Estimated by a model fitted to DFT

Q: What does ML-r2SCAN+rVV10 give for a film of Al(111) (Fm-3m) on CuBS2(110) (I-42d) (remark: this method failed a lab check: work of separation)?
A: The work of separation is 0.63 J m-2.

Task: estimate the ML-r2SCAN+rVV10 result for a film of Pt3Ge2(100) (Pnma) on GaP(111)B (F-43m) (remark: this method failed a lab check: work of separation).
Answer: work of separation 2.26 J m-2

Q: What does ML-r2SCAN+rVV10 give for a film of BaSiO3(001) (P2_12_12_1) on SrAl4O7(100) (C2/c)?
A: The work of separation is 1.12 J m-2.

Q: What does ML-r2SCAN+rVV10 give for a film of TbHg(110) (Pm-3m) on Sb2TeSe2(0001) (R3m) (remark: this method failed a lab check: work of separation)?
A: The work of separation is 1.56 J m-2.

Q: What does ML-r2SCAN+rVV10 give for Fd-3m YRh2(111) on P-31m Ta2N(0001)?
A: The work of separation is 4.19 J m-2.

Q: What does ML-r2SCAN+rVV10 give for a film of V3B4(001) (Immm) on PtSn(10-10) (P6_3/mmc)?
A: The work of separation is 2.94 J m-2.

Q: What does ML-r2SCAN+rVV10 give for a film of YSi2(103) (I4_1/amd) on ZrC(100) (Fm-3m)?
A: The work of separation is 1.97 J m-2.

Q: What does ML-r2SCAN+rVV10 give for Pt(001)/NiGe(011) (MnP type) (remark: this method has passed no lab check, and failed one on pairs that react)?
A: The work of separation is 3.71 J m-2.

Task: estimate the ML-r2SCAN+rVV10 result for Pnma Ni2Si(100) on Fd-3m LaRh2(110).
Answer: work of separation 3.67 J m-2

Q: What does ML-r2SCAN+rVV10 give for Pbam Ru5Si3(010) on P4/nmm BiOF(001) (remark: this method failed a lab check: work of separation)?
A: The work of separation is 0.91 J m-2.

Q: What does ML-r2SCAN+rVV10 give for a film of NbSe2(0001) (P6_3/mmc) on CuBS2(110) (I-42d) (remark: this method failed a lab check: work of separation)?
A: The work of separation is 0.3 J m-2.

Task: estimate the ML-r2SCAN+rVV10 result for a film of CuSe2(101) (Pnnm) on TaRu(110) (P4/mmm).
Answer: work of separation 3.61 J m-2

Task: estimate the ML-r2SCAN+rVV10 result for I-42d SiO2(001) on P2/c MgWO4(010).
Answer: work of separation 1.78 J m-2

Q: What does ML-r2SCAN+rVV10 give for a film of CoGe2(201) (Cmce) on Ba2ZnO3(001) (C2/c) (remark: this method failed a lab check: work of separation)?
A: The work of separation is 1.07 J m-2.

Q: What does ML-r2SCAN+rVV10 give for a film of ScAs(100) (Fm-3m) on Sb2S3(100) (Pnma) (remark: this method failed a lab check: work of separation)?
A: The work of separation is 0.52 J m-2.

Q: What does ML-r2SCAN+rVV10 give for a film of Bi2OS2(001) (P4/nmm) on Sr3Ti2O7(001) (I4/mmm)?
A: The work of separation is 0.79 J m-2.

Task: estimate the ML-r2SCAN+rVV10 result for a film of TiH2(112) (I4/mmm) on MoB2(10-11) (R-3m).
Answer: work of separation 3.34 J m-2

Q: What does ML-r2SCAN+rVV10 give for a film of LaAlO3(10-14) (R-3c) on ZnGeN2(010) (Pna2_1)?
A: The work of separation is 1.69 J m-2.

Task: estimate the ML-r2SCAN+rVV10 result for a film of TaSi2(10-11) (P6_422) on ZrB2(10-11) (P6/mmm).
Answer: work of separation 3.21 J m-2

Q: What does ML-r2SCAN+rVV10 give for a film of W(100) (Im-3m) on TaB2(10-12) (P6/mmm)?
A: The work of separation is 6.43 J m-2.

Task: estimate the ML-r2SCAN+rVV10 result for a film of VRh3(111) (Pm-3m) on Ta(111) (Im-3m).
Answer: work of separation 4.78 J m-2

Task: estimate the ML-r2SCAN+rVV10 result for a film of Ta2C(10-10) (P-3m1) on TiSi(210) (Pnma).
Answer: work of separation 4.88 J m-2

Q: What does ML-r2SCAN+rVV10 give for Al(001)/ScPO4(100) (zircon type) (remark: this method failed a lab check: a work of adhesion's change between two substrates)?
A: The work of separation is 0.58 J m-2.

Q: What does ML-r2SCAN+rVV10 give for a film of LuPd(111) (Pm-3m) on Y2C(0001) (R-3m)?
A: The work of separation is 2.36 J m-2.